Calculated results with some random noise added

{"compound": "4H-SiC", "space_group": "P6₃mc, No. 186", "system": "As_Si–N_C center", "method": "approximate HSE06 hybrid DFT", "Eb (energy cost of separating the pair) for As_Si• + N_C• + e⁻ -> (As_Si-N_C)• [eV]": 0.05}
{"compound": "ZrO2", "space_group": "P21/c", "system": "Ru migration by the interstitial mechanism, monoclinic, charge +1, unpaired electrons: 1", "method": "approximate HSE06 hybrid DFT", "migration energy barrier Em parallel to the (1 0 0) plane [eV]": 3.32}